ML-r2SCAN meta-GGA gives Tl3SbO4 (space group P63) a phonon free energy Fph(1000 K) of -409 meV atom⁻¹.
ML-r2SCAN meta-GGA predicts that CaCuS2 (space group P4/mmm) has a phonon free energy Fph(1000 K) of -375 meV atom⁻¹.
ML-r2SCAN meta-GGA gives Mg3Mn2H12 (space group P-3m1) a phonon free energy Fph(1000 K) of -2 meV atom⁻¹.
ML-r2SCAN meta-GGA predicts that LiAg3Se2 (space group Fd-3m) has a phonon free energy Fph(1000 K) of -531 meV atom⁻¹.
ML-r2SCAN+rVV10 gives Sr5MnN5 (space group C2/m) a phonon free energy Fph(1000 K) of -304 meV atom⁻¹.
ML-r2SCAN+rVV10 predicts that CaSnGe6Se8 (space group Immm) has a phonon free energy Fph(1000 K) of -493 meV atom⁻¹.
ML-r2SCAN meta-GGA predicts that silver ferrite (space group R-3m) has a phonon free energy Fph(1000 K) of -265 meV atom⁻¹.
ML-r2SCAN+U predicts that CuPd3N8 (space group P21/c) has a phonon free energy Fph(1000 K) of -199 meV atom⁻¹.
ML-r2SCAN+rVV10 gives potassium bismuthide (space group Fm-3m) a phonon free energy Fph(1000 K) of -600 meV atom⁻¹.
ML-r2SCAN meta-GGA predicts that LaCrRhO6 (space group P42nm) has a phonon free energy Fph(1000 K) of -220 meV atom⁻¹.
ML-r2SCAN meta-GGA predicts that NaLiPtF6 (space group P321) has a phonon free energy Fph(1000 K) of -272 meV atom⁻¹.
ML-r2SCAN+U predicts that ZnAuF6 (space group R-3) has a phonon free energy Fph(1000 K) of -308 meV atom⁻¹.
ML-r2SCAN meta-GGA gives K3Bi2InS6 (space group R-3m) a phonon free energy Fph(1000 K) of -429 meV atom⁻¹.
ML-r2SCAN meta-GGA gives Sc3Gd5O12 (space group I212121) a phonon free energy Fph(1000 K) of -238 meV atom⁻¹.
ML-r2SCAN+U+rVV10 gives Fe4Ti2O9 (space group P1) a phonon free energy Fph(1000 K) of -200 meV atom⁻¹.
ML-r2SCAN meta-GGA predicts that La2HfMnO6 (space group R-3) has a phonon free energy Fph(1000 K) of -282 meV atom⁻¹.
ML-r2SCAN+U predicts that MgCrFe2Ir2O12 (space group P-31c) has a phonon free energy Fph(1000 K) of -190 meV atom⁻¹.
ML-r2SCAN meta-GGA predicts that SrCaYInAg2O6 (space group P21/m) has a phonon free energy Fph(1000 K) of -297 meV atom⁻¹.
ML-r2SCAN meta-GGA gives CdGaAlSe4 (space group I-4) a phonon free energy Fph(1000 K) of -417 meV atom⁻¹.
ML-r2SCAN+rVV10 gives AuAlSe2 (space group I-42m) a phonon free energy Fph(1000 K) of -443 meV atom⁻¹.
ML-r2SCAN meta-GGA gives LaSmPo2O7 (space group Fd-3m) a phonon free energy Fph(1000 K) of -300 meV atom⁻¹.
ML-r2SCAN+U predicts that Ca4CoMn2O9 (space group P1) has a phonon free energy Fph(1000 K) of -218 meV atom⁻¹.
ML-r2SCAN meta-GGA predicts that BaCu4TiO(AsO4)4 (space group P4212) has a phonon free energy Fph(1000 K) of -217 meV atom⁻¹.
ML-r2SCAN+rVV10 gives Sr3ScAs3 (space group Pnma) a phonon free energy Fph(1000 K) of -451 meV atom⁻¹.